Learned estimates of DFT results for known or invented materials.

Crystal, Symmetry, System, Method, Remark, Result
cubic TaMnCoAl, "F-43m, #216", (111)-oriented surface, ML-r²SCAN, -, ionization potential (IP) 4.30 eV
Al0.1875Ga0.8125As0.9375Sb0.0625/GaAs1−xPx (x = 0.4375) heterostructure (substrate: GaAs(001)), -, -, ML-HSE06+SOC, this method failed a lab check, valence-band offset (Al0.1875Ga0.8125As0.9375Sb0.0625 minus GaAs0.5625P0.4375) 0.14 eV
monoclinic Li3SrCaVN4, "P21, #4", -, ML-HSE06, -, estimated bandgap energy 3.36 eV
ThTeS, Aea2, -, ML-r²SCAN+rVV10, -, estimated bandgap energy 0.27 eV
orthorhombic Nd2Cu2O5, "Pnma, #62", "(010)-oriented surface, from the bulk band edges", ML-r²SCAN, 4f levels left out, ionization potential (IP) 4.45 eV
monoclinic PtTa2O6, "C2/c, #15", temperature: 300, ML-r²SCAN, -, mean κ_lat at 300 K with no phonon–isotope scattering (r2SCAN phonon BTE) 8.1 W/(m K)
ZnGeO3 (0001)/Mg2Si (111) stack, -, -, ML-r²SCAN+rVV10 with HSE06 band edges, -, valence-band offset (ZnGeO3 minus Mg2Si) -4.09 eV
monoclinic LiMgBeH5, "C2/c, #15", -, ML-HSE06, -, estimated bandgap energy 5.05 eV
hexagonal gadolinium indate, -, -, ML-r²SCAN, without LO-TO splitting, highest phonon wavenumber at q = 0 (without LO–TO splitting) 630 cm-1
Mg0.75Zr0.25O0.59N0.44 glass, -, -, ML-r²SCAN, a learned potential made the glass, DC dielectric constant 15.7
tetragonal TiIr3, "I4/mmm, #139", -, ML-r²SCAN, -, electron-phonon resistivity at 300 K 16.3 μΩ·cm
cubic HfTaPN, "P-43m, #215", -, ML-r²SCAN, -, modulus of elasticity in shear 66 GPa